Estimated by a model fitted to DFT

- o-HfO2 (space group Pca21), nearest-neighbour configuration of one Br atom in place of a host O atom and F on the O sublattice: estimated HSE06 binding energy for E_F pinned at the host's own trapped hole's level -0.38 eV
- BeO (space group P63mc), 0 state of Ga_int, wurtzite: ML-predicted r2SCAN activation energy for migration 1.04 eV